Machine-learning estimates, not calculations

We ran ML-predicted HSE06 on the interstitial Y atom, q = +3 in ZnTe in F-43m (zinc-blende) and found that its migration barrier is 1.31 eV. We ran ML-estimated HSE06 on one Fe atom in an interstitial position adjacent to one Cr atom in an interstitial position in cubic diamond (C) and found that its binding energy (positive if they attract) (between neutral defects) is 2.81 eV. When migration of interstitial rhenium in Al2O3 in R-3c (corundum, charge +2) is calculated with estimated r2SCAN, the activation energy for migration is 3.42 eV. We ran ML-predicted HSE06 on Be on Zn's site next to Ti on Zn's site in zinc-blende ZnS in F-43m (remark: shallow levels aren't counted) and found that its energy of the +2/+1 transition above the valence band top is 1.36 eV. We ran ML-HSE06 on C on P's site next to Li on Ga's site in 3C-GaP (remark: shallow levels aren't counted) and found that its -1/-2 level, VBM-referenced is 0.63 eV. When Co(i) [+2] in Cu2O in Pn-3m (cuprite) is calculated with ML-predicted r2SCAN, the migration enthalpy is 0.61 eV. When the nearest-neighbour configuration of the B_Si substitutional defect and the Mn_i defect in 3C-SiC is calculated with ML-predicted HSE06 (remark: shallow levels aren't counted), the distance of the +2/+1 level below the conduction band is 1.61 eV. We ran ML-HSE06 on the nearest-neighbour pair of the Zr monovacancy and Zn on the Zr sublattice in monoclinic ZrO2 (remark: shallow levels aren't counted) and found that its energy of the 0/-1 transition above the valence band top is 1.35 eV. We ran surrogate HSE06 on N on O's site next to Sb on In's site in bixbyite In2O3 and found that its complex binding energy for total charge +6 is -2.43 eV. When C on Ge's site next to interstitial Cu in germanium is calculated with ML-estimated HSE06, the binding energy for E_F pinned at the valence band's top is 0.03 eV. When the nearest-neighbour pair of the Na interstitial and Ca on the B sublattice in bulk hexagonal BN is calculated with ML-estimated HSE06, the neutral-state association energy is 5.34 eV. When Mo replacing an In atom paired with an extra, interstitial Cl atom in zinc-blende InP is calculated with ML-HSE06 (remark: shallow levels aren't counted), the transition level above valence band (+1/0) is 0.73 eV. When a nearest-neighbor pair of a Na atom at an interstitial site and a Mn interstitial in monoclinic HfO2 in P21/c is calculated with ML-HSE06 (remark: shallow levels aren't counted), the CBM-referenced depth of ε(+1/0) is 1.6 eV. We ran estimated HSE06 on Ge in place of one Ti atom beside Ba at a Ti site in rutile (TiO2) and found that its equilibrium binding energy at the host's own trapped hole's level is 0.35 eV. When F migration by the vacancy mechanism in ZnSe in F-43m (zinc-blende, on Se's site, paired with a vacancy of Se, charge +1) is calculated with surrogate r2SCAN, the energy barrier for diffusion (excluding formation) is 2.21 eV. We ran estimated HSE06 on substitutional Mg on the Zr site immediately neighbouring a vacancy left by a missing Zr atom in HfZrO4 in Pc (an ordered alloy) (remark: shallow levels aren't counted) and found that its ε(-4/-6) measured down from the conduction band edge is 3.16 eV. We ran ML-estimated HSE06 on W on Sc's site next to interstitial Cu in bixbyite Sc2O3 and found that its binding energy (positive if they attract) (W_Sc(0) + Cu_i(-1) → W_Sc–Cu_i(-1)) is 1.3 eV. When a nearest-neighbor pair of a Li_i interstitial and Si on the O site in wurtzite BeO in P63mc is calculated with estimated HSE06, the binding energy when E_F lies at the conduction band's bottom is 0.42 eV. When a Ge_Al substitution next to tantalum at an aluminum site in zinc-blende AlAs is calculated with surrogate HSE06, the pair binding energy for a Fermi level at mid-gap is -0.23 eV. When the +1 state of interstitial N in HfSiO4 (zircon-type) is calculated with ML-predicted HSE06, the long-range migration barrier is 2.27 eV. We ran ML-predicted HSE06 on an extra, interstitial carbon atom beside a nitrogen vacancy in wurtzite AlN and found that its energy gain upon v_N(+1) + C_i(0) → v_N–C_i(+1) is 2.42 eV. We ran surrogate HSE06 on F on N's site next to I on N's site in Si2N2O in Cmc21 (remark: shallow levels aren't counted) and found that its (+4/+2) level measured from the valence band maximum is 1.71 eV. When a Lu_Ge substitution next to a V_Ge vacancy in alpha-quartz GeO2 in P3121 is calculated with ML-estimated HSE06, the binding energy of the complex formed via Lu_Ge(+1) + v_Ge(0) → Lu_Ge–v_Ge(+1) is 3.51 eV. We ran surrogate HSE06 on a fluorine interstitial paired with interstitial oxygen in α-quartz SiO2 and found that its equilibrium binding energy at the valence band's top is 0.52 eV.